Within ML-r²SCAN+rVV10, PrPO3 (space group P2_1/m) is found to have a modulus of elasticity in shear of 60 GPa. MgSn7Ru2Pt3 (space group Amm2) was studied in ML-r²SCAN, where its modulus of elasticity in shear equals 51 GPa. rubidium pyroselenite (space group P1) was studied in ML-r²SCAN, where its modulus of elasticity in shear equals 9 GPa. Within ML-r²SCAN+rVV10, K2FeB3H14N3 (space group Pnma) is found to have a modulus of elasticity in shear of 10 GPa. La3Sc2C6 (space group I4/mmm) was studied in ML-r²SCAN, where its modulus of elasticity in shear equals 52 GPa. Within ML-r²SCAN, CuAg2Pd12Au15 (space group Immm) is found to have a modulus of elasticity in shear of 39 GPa. Mg2Ti3Pd3Rh4O13 (space group P3m1) was studied in ML-r²SCAN, where its modulus of elasticity in shear equals 67 GPa. Within ML-r²SCAN, Bi3SnS2 (space group Immm) is found to have a modulus of elasticity in shear of 14 GPa. BaLi2YI7 (space group I-4m2) was studied in ML-r²SCAN, where its modulus of elasticity in shear equals 7 GPa. Al7Co (space group R-3m) was studied in ML-r²SCAN, where its modulus of elasticity in shear equals 47 GPa. LuFe4P2 (space group P4_2/mnm) was studied in ML-r²SCAN, where its modulus of elasticity in shear equals 60 GPa. Mo7O6S8 (space group P-62c) was studied in ML-r²SCAN+rVV10, where its modulus of elasticity in shear equals 37 GPa. Within ML-r²SCAN, YTi3V2Al2 (space group Pn-3m) is found to have a modulus of elasticity in shear of 55 GPa. Ir7AlSn2 (space group I4/mmm) was studied in ML-r²SCAN, where its modulus of elasticity in shear equals 98 GPa. PtCuAl (space group P-62m) was studied in ML-r²SCAN, where its modulus of elasticity in shear equals 54 GPa. Within ML-r²SCAN, BaAl2O4 (space group P21/m) is found to have a modulus of elasticity in shear of 67 GPa. Within ML-r²SCAN+rVV10, Y2PdGe (space group P2_1/m) is found to have a modulus of elasticity in shear of 44 GPa. LiAlMo3O8 (space group P3m1) was studied in ML-r²SCAN+U, where its modulus of elasticity in shear equals 94 GPa. Within ML-r²SCAN, TaIr6PbB (space group F-43m) is found to have a modulus of elasticity in shear of 139 GPa. NiInSe2 (space group Cc) was studied in ML-r²SCAN, where its modulus of elasticity in shear equals 19 GPa. Within ML-r²SCAN, Ge3Bi5 (space group Cmcm) is found to have a modulus of elasticity in shear of 12 GPa. Within ML-r²SCAN, Ti4C3Bi (space group R-3m) is found to have a modulus of elasticity in shear of 91 GPa. Li2Cu4S3 (space group P21) was studied in ML-r²SCAN, where its modulus of elasticity in shear equals 29 GPa. Hf7Mg7Ta2SnO27 (space group R-3) was studied in ML-HSE, where its modulus of elasticity in shear equals 84 GPa.